- Cl6F2Os (P21/c, no. 14): ML-r²SCAN+rVV10 formation energy -0.82 eV/atom
- Cl6Na2PbSn (R3, no. 146): ML-r²SCAN+U+rVV10 electron effective mass 1.68 m_e
- amorphous 51Lu2O3–28Sc2O3–21La2O3 (mol%): ML-r²SCAN+rVV10 (remark: a learned potential made the glass) density 7.20 g/cm³
- CaCuZn (C2/m, no. 12): ML-r²SCAN plasma frequency 4.94 eV
- Co3RuW(001) surface (Cmcm, no. 63): ML-r²SCAN surface energy 2.61 J/m2
- Sc3Te3YZn (P4/mmm, no. 123): ML-HSE estimated band gap 0.00 eV
- stack with a mixed oxide of dysprosium (50%) and technetium (50%) between amorphous SiO2 and amorphous HfO2: ML-r²SCAN (remark: a learned potential made the glass; this method failed a lab check; the HfO2 is largely crystalline) threshold shift -0.288 V
- Pm-3m AuZn(110) on P2/c NiWO4(120): ML-r²SCAN+rVV10 (remark: this method failed a lab check) work of separation 0.89 J/m²